Values estimated by a neural network for real and hypothetical materials (not calculations).

With ML-r²SCAN+rVV10 with HSE06 band edges, we obtain for Pm-3m RbAu(110) on P213 ZrOS(110) a valence offset (film less substrate) of 1.89 eV.